orthorhombic AgCd2GaSe4 (Pmn2_1, no. 31) by ML-r2SCAN+rVV10 => electron effective mass m* 0.113 m_e
rhombohedral Br6Ga2InY (R3, no. 146) by ML-r2SCAN+rVV10 => electron effective mass m* 1.56 m_e
orthorhombic Fr4H10Mg3 (Cmce, no. 64) by ML-r²SCAN => electron effective mass m* 0.57 m_e
tetragonal CaF8Y2 (P4/mmm, no. 123) by ML-r²SCAN => electron effective mass m* 0.84 m_e
monoclinic AgF5Pd2 (C2/m, no. 12) by ML-r²SCAN => electron effective mass m* 4.2 m_e
tetragonal CrLu3N5 (I4/mcm, no. 140) by ML-r²SCAN => electron effective mass m* 1.18 m_e
Ga3Te3I2Cl3F6 (P1) by ML-r2SCAN+rVV10 => electron effective mass m* 1.29 m_e
triclinic C12H14Cl2Ge2PdAl (P-1, no. 2) by ML-r2SCAN+rVV10 => electron effective mass m* 5.9 m_e
monoclinic ordered Ba0.2Ca0.8O (C2/m, no. 12) by ML-r²SCAN => electron effective mass m* 0.64 m_e
monoclinic ordered YInMo0.25W1.75N6 (C2/c, no. 15) by ML-r²SCAN => electron effective mass m* 2.07 m_e
NdAc3(BO3)4 (R32) by ML-r²SCAN => electron effective mass m* 0.89 m_e
monoclinic Se4TeTi (P2/m, no. 10) by ML-r2SCAN+rVV10 => electron effective mass m* 0.59 m_e
triclinic At4FrH6Li2 (P1, no. 1) by ML-r2SCAN+rVV10 => electron effective mass m* 0.50 m_e
orthorhombic Al4BiNdO8 (Cmmm, no. 65) by ML-r²SCAN => electron effective mass m* 0.65 m_e
orthorhombic I2N3O3Sc5Zn (Imm2, no. 44) by ML-r2SCAN, without spin-orbit coupling, over all directions => electron effective mass m* 0.88 m_e
monoclinic Ba2C6MnN6Na (P2_1/c, no. 14) by ML-r²SCAN => electron effective mass m* 13.5 m_e
tetragonal CsO8P2Ta (P4/mcc, no. 124) by ML-r²SCAN => electron effective mass m* 1.41 m_e
triclinic Rb2Mn(SeO4)2·2H2O (P-1, no. 2) by ML-r2SCAN+U => electron effective mass m* 0.56 m_e
tetragonal Cd5In5KSSe14Tl4 (I4/mcm, no. 140) by ML-r2SCAN+rVV10 => electron effective mass m* 0.37 m_e
triclinic As3F8K3O8Sn3 (P1, no. 1) by ML-r²SCAN => electron effective mass m* 1.34 m_e
LiMn2Ti2VO8 (P-1) by ML-r2SCAN+U => electron effective mass m* 6.3 m_e
rhombohedral Cs3Gd2O6Y (R-3c, no. 167) by ML-r²SCAN => electron effective mass m* 0.60 m_e
orthorhombic Eu2I8MnZn (P2_12_12, no. 18) by ML-r2SCAN+U+rVV10 => electron effective mass m* 0.89 m_e
Sr2InLaTe5 (Cmc21) by ML-r2SCAN+rVV10 => electron effective mass m* 0.29 m_e